# ML estimates

compound	space group	case	theory	remark	(0/-) acceptor level above the valence band [eV]
CdBeSe$_{2}$	Pna2$_{1}$	lithium replacing cadmium	ML-r2SCAN with HSE06 band edges	further charges may be stable	0.27
Sr$_{2}$GaAlSe$_{5}$	Cmc2$_{1}$	magnesium replacing aluminum	ML-r2SCAN+rVV10 with HSE06 band edges	further charges may be stable	0.38
In$_{3}$GaP$_{4}$	P$\bar{4}$3m	silicon replacing gallium	ML-r2SCAN with HSE06 band edges	further charges may be stable	1.84
LaAlO$_{3}$	R$\bar{3}$c	beryllium replacing aluminum	ML-PBE0	further charges may be stable	0.98
TaMo4ReS12	P-6	V on Re's site	ML-r2SCAN+rVV10 with HSE06 band edges	further charges may be stable	0.36
HgRh$_{2}$Se$_{4}$	Fd$\bar{3}$m	carbon replacing selenium	ML-r2SCAN with HSE06 band edges	further charges may be stable	0.60
GaP	F$\bar{4}$3m	magnesium replacing gallium	ML-HSE06 hybrid DFT	further charges may be stable	0.05
K$_{2}$PdS	P6$_{3}$/mmc	palladium on the sulfur site	ML-r2SCAN with HSE06 band edges	further charges may be stable	1.00
HgCdS$_{2}$	R$\bar{3}$m	lithium replacing cadmium	ML-r2SCAN with HSE06 band edges	further charges may be stable	0.15
SnGeO4	Cmmm	N on O's site	ML-HSE06 hybrid DFT	further charges may be stable	2.27
ScTaO$_{4}$	Pnc2	magnesium replacing scandium	ML-HSE06 hybrid DFT	further charges may be stable	0.82
Ge$_{8}$Se$_{7}$S	P$\bar{1}$	aluminum replacing germanium	ML-r2SCAN+rVV10 with HSE06 band edges	further charges may be stable	0.81
CaSnB$_{12}$	Fm$\bar{3}$m	aluminum replacing boron	ML-HSE06 hybrid DFT	further charges may be stable	1.18
Bi$_{2}$Si$_{3}$O$_{9}$	P6$_{3}$/m	aluminum replacing silicon	ML-DD-RSH-CAM	further charges may be stable	1.67
TlRh(SO$_{4}$)$_{2}$	C2/m	bromine replacing oxygen	ML-r2SCAN with HSE06 band edges	further charges may be stable	2.32
AgBi$_{4}$F$_{13}$	I$\bar{4}$	oxygen replacing fluorine	ML-r2SCAN with HSE06 band edges	further charges may be stable	1.58